Learned estimates of DFT results for materials that may not exist (not simulated directly).

Q: What does ML-r2SCAN+rVV10 with HSE06 band edges give for a CoSi2(111) contact to 1L PdSe2 (remark: this method failed a lab check)?
A: The electron barrier is 1.0 eV.

Task: estimate the ML-r2SCAN+rVV10 with HSE06 band edges result for monolayer ZrNCl on HfSiS (remark: this method failed a lab check).
Answer: electron barrier 0.3 eV

Task: estimate the ML-r2SCAN+rVV10 with HSE06 band edges result for monolayer MoSi2N4 on Os(0001) (remark: this method failed a lab check).
Answer: electron barrier 1.0 eV

Task: estimate the ML-r2SCAN+rVV10 with HSE06 band edges result for monolayer WS2 on Ti2CCl2 (remark: this method failed a lab check).
Answer: electron barrier 0.9 eV

Task: estimate the ML-r2SCAN+rVV10 with HSE06 band edges result for a TaSe2 contact to 1L arsenene (remark: this method failed a lab check).
Answer: electron barrier 1.7 eV

Task: estimate the ML-r2SCAN+rVV10 with HSE06 band edges result for an AuIn2(111) contact to 1L h-BN (remark: this method failed a lab check).
Answer: electron barrier 2.7 eV

Q: What does ML-r2SCAN+rVV10 with HSE06 band edges give for a RuO2(110) contact to 1L MoSi2N4 (remark: this method failed a lab check)?
A: The electron barrier is 1.5 eV.

Q: What does ML-r2SCAN+rVV10 with HSE06 band edges give for a TiN(100) contact to 1L MoSe2 (remark: this method failed a lab check)?
A: The electron barrier is 0.2 eV.